# A fitted model's guesses for materials that may not exist (not calculations)

At the ML-DFT-r2SCAN level, Co3SrPd2 (Imma) shows a Young's modulus of 110 GPa. At the ML-DFT-r2SCAN level, BaYCuSe3 (Pnma) shows a Young's modulus of 72 GPa. At the ML-r2SCAN+rVV10 level, Sc4Cd2S (R-3m) shows a Young's modulus of 82 GPa. According to ML-DFT-PBEsol, La5Y5Ag4Sn2 (R-3m) has a Young's modulus of 56 GPa. At the ML-DFT-r2SCAN level, NiTa3Ru4 (I4/mmm) shows a Young's modulus of 281 GPa. At the ML-DFT-r2SCAN level, ferroelectric potassium arsenate monobasic shows a Young's modulus of 39.1 GPa. According to ML-r2SCAN+rVV10, Rb4Au2BiP (Cmmm) has a Young's modulus of 24.8 GPa. According to ML-DFT-r2SCAN, TiNbB2 (Amm2) has a Young's modulus of 476 GPa. At the ML-DFT-r2SCAN level, Zr4SnC2 (Cmcm) shows a Young's modulus of 226 GPa. At the ML-DFT-r2SCAN level, Ba3AcAgPtO8 (C2/m) shows a Young's modulus of 93 GPa. At the ML-DFT-r2SCAN level, lutetium hafnate (Lu2Hf2O7) (Fd-3m) shows a Young's modulus of 261 GPa. At the ML-DFT-r2SCAN level, Mg4HfP4 (I4/mmm) shows a Young's modulus of 82 GPa. According to ML-DFT-PBEsol, Ba2Rh3PdSb4 (P-4m2) has a Young's modulus of 84 GPa. According to ML-DFT-r2SCAN, NaBaPO4 (P21/c) has a Young's modulus of 77 GPa. According to ML-r2SCAN+rVV10, tetrafluorobenzoquinone (C6O2F4) (P21/c) has a Young's modulus of 15.4 GPa. At the ML-DFT-r2SCAN level, Li2HgZrS4 (Pmn21) shows a Young's modulus of 35.7 GPa.